Estimated by a model fitted to DFT

We ran ML-predicted r²SCAN+rVV10 on R-3m PtCoO2(0001) on Pnnm FeP2(001) (remark: this method failed a lab check: work of separation) and found that its W_sep is 5.02 J/m².

When a P6₃/mmc titanium(10-11)/P-3m1 lanthanum oxysulfide (0001) junction is calculated with ML-predicted r²SCAN+rVV10 (remark: this method failed a lab check: work of separation), the W_sep is 1.96 J/m².

We ran ML-predicted r²SCAN+rVV10 on a P4/mmm CuAu(101)/Fm-3m niobium carbide (100) junction and found that its W_sep is 2.05 J/m².

When I-4 Cu2ZnSnS4(100) on F-43m AlP(100) is calculated with ML-predicted r²SCAN+rVV10, the W_sep is 3.22 J/m².

When niobium(110)/pentatitanium trisilicide (10−10) is calculated with ML-predicted r²SCAN+rVV10 (remark: this method has passed no lab check, and failed one on pairs that react), the W_sep is 4.13 J/m².

We ran ML-predicted r²SCAN+rVV10 on P6222 NbSi2(10-10) on Pm-3m KMgF3(110) (remark: this method failed a lab check: work of separation) and found that its W_sep is 0.82 J/m².

When a C2/c lanthanum niobate (22-1)/P-42₁m barium trisulfide (101) junction is calculated with ML-predicted r²SCAN+rVV10, the W_sep is 0.97 J/m².

We ran ML-predicted r²SCAN+rVV10 on a P-4m2 AlInAs₂(100) [zincblende (110)]/I-42d copper indium diselenide (101) junction and found that its W_sep is 0.8 J/m².

We ran ML-predicted r²SCAN+rVV10 on an I4/mmm tin(IV) fluoride (001)/I-4 zinc aluminum telluride (100) junction and found that its W_sep is 0.67 J/m².

When a P6₃/mmc scandium oxysulfide (0001)/P6₃/mmc molybdenum ditelluride (0001) junction is calculated with ML-predicted r²SCAN+rVV10, the W_sep is 0.43 J/m².

We ran ML-predicted r²SCAN+rVV10 on a Pm-3m HfRu(100)/I4₁/amd dimolybdenum nitride (001) junction and found that its W_sep is 4.27 J/m².

We ran ML-predicted r²SCAN+rVV10 on tantalum(110)/niobium nitride (001) (remark: this method has passed no lab check, and failed one on pairs that react) and found that its W_sep is 3.29 J/m².

We ran ML-predicted r²SCAN+rVV10 on Fm-3m ZrC(100) on R-3m KLaTe2(10-14) (remark: this method failed a lab check: work of separation) and found that its W_sep is 0.6 J/m².

We ran ML-predicted r²SCAN+rVV10 on aluminum(001)/TaN-terminated ditantalum nitride (10−11) (remark: this method has passed no lab check, and failed one on pairs that react) and found that its W_sep is 2.45 J/m².

We ran ML-predicted r²SCAN+rVV10 on a Fd-3m LaPt₂(111)/Pm-3m NbIr₃(110) junction and found that its W_sep is 4.23 J/m².

When cerium(111)/B-terminated titanium diboride (0001) is calculated with ML-predicted r²SCAN+rVV10 (remark: this method has passed no lab check, and failed one on pairs that react), the W_sep is 4.98 J/m².

When I41/amd WB(001) on F-43m InAs(110) is calculated with ML-predicted r²SCAN+rVV10 (remark: this method failed a lab check: work of separation), the W_sep is 1.54 J/m².

We ran ML-predicted r²SCAN+rVV10 on a Fm-3m Co₂FeAl(110)/I4₁/amd molybdenum monoboride (001) junction and found that its W_sep is 5.07 J/m².

When Immm Nb3B4(001) on I4/mmm In(110) is calculated with ML-predicted r²SCAN+rVV10, the W_sep is 2.62 J/m².

When a Pm-3m MgPd(110)/Pm-3n tungsten(110) junction is calculated with ML-predicted r²SCAN+rVV10, the W_sep is 3.44 J/m².

We ran ML-predicted r²SCAN+rVV10 on I4/mcm Ta2Ni(110) on P63/mmc Li3P(0001) (remark: this method failed a lab check: work of separation) and found that its W_sep is 2.11 J/m².

When a P3₁21 IrGe₄(10-11)/F-43m NbRuSb(100) junction is calculated with ML-predicted r²SCAN+rVV10 (remark: this method failed a lab check: work of separation), the W_sep is 2.29 J/m².

When a Pm-3m MgAu(100)/P2₁2₁2₁ rubidium pentasulfide (001) junction is calculated with ML-predicted r²SCAN+rVV10 (remark: this method failed a lab check: work of separation), the W_sep is 1.87 J/m².

When a Fm-3m SnF₃(110)/F-43m silicon carbide (110) junction is calculated with ML-predicted r²SCAN+rVV10, the W_sep is 2.84 J/m².